Calculated results with some random noise added

{"compound": "4H-SiC", "space_group": "P63mc", "system": "nearest-neighbor pair of B replacing a C atom and an As atom occupying a Si site", "method": "approximate HSE06", "charge-neutral pair binding energy [eV]": 4.22}
{"compound": "α-Al2O3", "system": "Mg at a site normally held by Al directly beside the Hf-on-Al substitution", "method": "approximate HSE06", "ε(0/-1) above the valence band maximum [eV]": 7.43}
{"compound": "monoclinic HfO2", "space_group": "P21/c", "system": "Ta substituting for Hf and the N-on-O substitution on neighbouring sites", "method": "approximate HSE06", "remark": "N_O–Ta_Hf(+6) has rearranged away from the named sites; N_O–Ta_Hf(+6) may not be converged; the host may rearrange around N_O–Ta_Hf(+5)", "+6/+5 thermodynamic level (from VBM) [eV]": 0.45}
{"compound": "WS2", "space_group": "P63/mmc", "system": "interstitial chromium diffusion, bulk 2H, charge +1, unpaired electrons: 5", "method": "approximate r2SCAN", "long-range migration barrier (within the (0 0 1) plane) [eV]": 1.01}